Rough figures, taken from calculations and perturbed at random

4H-SiC, B occupying one C site immediately neighbouring F at an interstitial site by approximate HSE06 -> ε(+2/+1) referenced to the valence band edge 0.87 eV
monoclinic HfO2, S_O substitution next to an extra, interstitial nitrogen atom by approximate HSE06 (remark: S_O–N_i(+1) can rearrange into a lower defect; S_O–N_i(-1) can rearrange into a lower defect; S_O–N_i can rearrange into a lower defect; a level of S_O–N_i may be missing) -> +1/-1 level, VBM-referenced 3.67 eV